* KNb0.5Sb0.5O3/LaGaO3, coherently strained to (001)-oriented KNb0.5Sb0.5O3: an ML model of a dielectric-dependent hybrid+SOC (remark: this method failed a lab check) VBO (KNb0.5Sb0.5O3 − LaGaO3) -0.24 eV
* SrZr0.75Sn0.25O3/LaScO3, coherently strained to (001)-oriented LaInO3: an ML model of a dielectric-dependent hybrid+SOC (remark: this method failed a lab check) VBO (SrZr0.75Sn0.25O3 − LaScO3) -0.59 eV
* La0.5Bi0.5ScO3/PbSnO3, coherently strained to (001)-oriented LaLuO3: an ML model of a dielectric-dependent hybrid+SOC (remark: this method failed a lab check) VBO (La0.5Bi0.5ScO3 − PbSnO3) 0.08 eV
* SrZr0.25Sn0.75O3/SrHfO3, coherently strained to (001)-oriented LaInO3: an ML model of a dielectric-dependent hybrid+SOC (remark: this method failed a lab check) VBO (SrZr0.25Sn0.75O3 − SrHfO3) -0.07 eV
* β-Al1.5In0.25Ga0.25O3/β-Al0.5In0.25Ga1.25O3, coherently strained to (001)-oriented β-Al0.75Ga1.25O3: an ML model of a dielectric-dependent hybrid+SOC (remark: this method failed a lab check) VBO (β-Al1.5In0.25Ga0.25O3 − β-Al0.5In0.25Ga1.25O3) -0.36 eV
* β-Al0.25In0.5Ga1.25O3/β-(In0.125Ga0.875)2O3, coherently strained to (001)-oriented β-Al0.25In0.25Ga1.5O3: an ML model of a dielectric-dependent hybrid+SOC (remark: this method failed a lab check) VBO (β-Al0.25In0.5Ga1.25O3 − β-In0.25Ga1.75O3) 0.15 eV
* LaLuO3/Ba0.5Sr0.5Hf0.25Sn0.75O3, coherently strained to (001)-oriented SrTiO3: an ML model of a dielectric-dependent hybrid+SOC (remark: this method failed a lab check) VBO (LaLuO3 − Ba0.5Sr0.5Hf0.25Sn0.75O3) 1.25 eV
* β-Al1.25In0.5Ga0.25O3/β-AlIn0.5Ga0.5O3, coherently strained to (010)-oriented β-Al0.25In0.25Ga1.5O3: an ML model of a dielectric-dependent hybrid+SOC (remark: this method failed a lab check) VBO (β-Al1.25In0.5Ga0.25O3 − β-AlIn0.5Ga0.5O3) -0.09 eV
* BiAl0.75Sc0.25O3/LaGaO3, coherently strained to (001)-oriented SrGeO3: an ML model of a dielectric-dependent hybrid+SOC (remark: this method failed a lab check) VBO (BiAl0.75Sc0.25O3 − LaGaO3) 1.06 eV
* β-AlIn0.5Ga0.5O3/β-(Al0.375Ga0.625)2O3, coherently strained to (010)-oriented β-Al1.25Ga0.75O3: an ML model of a dielectric-dependent hybrid+SOC (remark: this method failed a lab check) VBO (β-AlIn0.5Ga0.5O3 − β-Al0.75Ga1.25O3) 0.02 eV
* β-In0.25Ga1.75O3/β-Al0.25In0.25Ga1.5O3 on β-Al0.25Ga1.75O3(010): an ML model of a dielectric-dependent hybrid+SOC (remark: this method failed a lab check) VBO (β-In0.25Ga1.75O3 − β-Al0.25In0.25Ga1.5O3) -0.04 eV
* La0.5Y0.5GaO3/LaAl0.25Sc0.75O3 on BaHf0.25Ti0.75O3(001): an ML model of a dielectric-dependent hybrid+SOC (remark: this method failed a lab check) VBO (La0.5Y0.5GaO3 − LaAl0.25Sc0.75O3) -0.08 eV